Surrogate-model predictions

I4/mmm WSi2(101) on Pm-3m NdCd(111) / ML-predicted r2SCAN+rVV10 / work of separation per unit area: 2.7 J m⁻²